Surrogate-model predictions

Calculations on Fdd2 Y3Ge5(011) on top of R-3c Al2O3(11-23) with ML-r2SCAN+rVV10 (remark: this method failed a lab check: work of separation) yield a work of separation of 1.6 J/m². With ML-r2SCAN+rVV10, we obtain for P6/mmm YCu5(10-10) on top of Immm LiC(101) (remark: this method failed a lab check: work of separation) a work of separation of 1.4 J/m².